{"compound": "Bi2Te2S", "space_group": "R3m", "system": "S on Te's site, in the growth that favours it most", "method": "ML-r2SCAN+rVV10 with HSE06 band edges", "remark": "further charges may be stable", "E_f(q = +2, EF = E_VBM) [eV]": 0.58}
{"compound": "orthorhombic Ag2BaCl3Br", "space_group": "#71", "method": "ML-r2SCAN + SOC", "SOC-induced spin-splitting parameter α (conduction band) [eV Å]": 0.0000}